# Estimates from a network trained on simulations for real and hypothetical materials (not simulated directly)

ML-r2SCAN+rVV10 with HSE06 band edges run on Pd3 Rb2 S4 (space group Fddd, no. 70), substitutional P on the S site (remark: further charges may be stable) finished: transition level above valence band (0/-1) = 1.1 eV
ML-hybrid DFT (HSE06) run on TlCuHgSnSe4 (space group I-4), Sn vacancy (remark: further charges may be stable) finished: transition level above valence band (0/-1) = 0.3 eV
ML-hybrid DFT (HSE06) run on Ge1 O6 S2 (space group P2₁/c, no. 14), substitutional Ga on the Ge site (remark: further charges may be stable) finished: transition level above valence band (0/-1) = 1.5 eV
ML-hybrid DFT (HSE06) run on Sr(ClO3)2·H2O (space group C2/c), F on O's site (remark: further charges may be stable) finished: transition level above valence band (0/-1) = 3.7 eV
ML-r2SCAN+rVV10 with HSE06 band edges run on Al1 Cd1 Sb1 Te1 (space group R3m, no. 160), substitutional Cr on the Al site (remark: further charges may be stable) finished: transition level above valence band (0/-1) = 0.8 eV
ML-r2SCAN with HSE06 band edges run on AsTeO4Br (space group Pmn21), Se on Br's site (remark: further charges may be stable) finished: transition level above valence band (0/-1) = 1.9 eV
ML-r2SCAN with HSE06 band edges run on AgBiSe₂ (silver bismuth diselenide) (space group R3̄m, no. 166), vacancy on the Ag sublattice (remark: further charges may be stable) finished: transition level above valence band (0/-1) = 0.0 eV
ML-hybrid DFT (HSE06) run on Na1 Pt2 Se3 (space group P3̄m1, no. 164), vacancy on the Na sublattice (remark: further charges may be stable) finished: transition level above valence band (0/-1) = 0.1 eV
ML-hybrid DFT (HSE06) run on Be3 O4 Sr1 (space group P6₃22, no. 182), vacancy on the Be sublattice (remark: further charges may be stable) finished: transition level above valence band (0/-1) = 1.4 eV
ML-hybrid DFT (HSE06) run on Ca3 Sb4 Sn2 (space group P2₁/c, no. 14), substitutional Cr on the Sb site (remark: further charges may be stable) finished: transition level above valence band (0/-1) = 0.3 eV
ML-hybrid DFT (HSE06) run on Al4 Bi2 Na1 O10 (space group P2₁/c, no. 14), antisite Na on the Bi sublattice (remark: further charges may be stable) finished: transition level above valence band (0/-1) = 0.4 eV
ML-r2SCAN with HSE06 band edges run on Ca2TiSnSi2O10 (space group P-1), V on Sn's site (remark: further charges may be stable) finished: transition level above valence band (0/-1) = 3.6 eV
ML-hybrid DFT (HSE06) run on Al2 Ga1 Sb3 (space group Cc, no. 9), substitutional Mn on the Al site (remark: further charges may be stable) finished: transition level above valence band (0/-1) = 0.1 eV
ML-hybrid DFT (HSE06) run on Na6Al2Cd4SiTe8Se4 (space group P-1), Mg on Al's site (remark: further charges may be stable) finished: transition level above valence band (0/-1) = 0.4 eV
ML-hybrid DFT (HSE06) run on ordered CdTe₀.₅S₀.₅ (space group R3m, no. 160), substitutional Pd on the Cd site (remark: further charges may be stable) finished: transition level above valence band (0/-1) = 0.6 eV
ML-r2SCAN+rVV10 with HSE06 band edges run on kesterite Ag₂ZnSnTe₄, substitutional Al on the Sn site (remark: further charges may be stable) finished: transition level above valence band (0/-1) = 0.0 eV